Ca₃Ga₄Si₂(001) slab (C2/m) by ML-DFT-r2SCAN => vacuum work function 3.61 eV
NdZn₂Ga₂(105) slab (I4/mmm) by ML-DFT-r2SCAN => vacuum work function 3.81 eV
HfNi₂Ge₂(101) slab (I4/mmm) by ML-DFT-r2SCAN => vacuum work function 4.25 eV
Ag5Pd2Ge (Pbam), (111) surface by ML-DFT-r2SCAN => vacuum work function 4.49 eV
Lu5Pb3Ge (C2/m), (40-1) surface by ML-DFT-r2SCAN => vacuum work function 3.70 eV
TaPtSi (Cmcm), (131) surface by ML-DFT-r2SCAN => vacuum work function 4.71 eV
Er₃RhSn(100) slab (Cmcm) by ML-DFT-PBEsol => vacuum work function 3.36 eV
Ba₅Ti₃O(101) slab (P4/ncc) by ML-r²SCAN+rVV10 => vacuum work function 2.41 eV
YWMo2 (Pnma), (100) surface by ML-DFT-r2SCAN => vacuum work function 3.22 eV
Sc₂BaGa(110) slab (Fm3̄m) by ML-r²SCAN+rVV10 => vacuum work function 2.75 eV
VGa₄Ir₃O₈(101̄0) slab (P3̄m1) by ML-DFT-r2SCAN => vacuum work function 4.78 eV
Sc₂InSe(010) slab (Cmcm) by ML-DFT-r2SCAN => vacuum work function 3.38 eV
NbAgBi(001) slab (Cmme) by ML-DFT-r2SCAN => vacuum work function 4.12 eV
Pt₈Te₇(101̄4) slab (R3m) by ML-DFT-r2SCAN => vacuum work function 4.74 eV
PrAgSb2 (P4mm), (112) surface by ML-r²SCAN+rVV10 => vacuum work function 4.20 eV
CuAg₆(103) slab (I4/mmm) by ML-DFT-r2SCAN => vacuum work function 4.28 eV